Surrogate-model predictions (not calculations).

Crystal, Space group, Functional, Estimated bandgap energy [eV]
RhCd₈In₁₅Ge₈As₃₂, P1, ML-HSE06 hybrid DFT, 0.26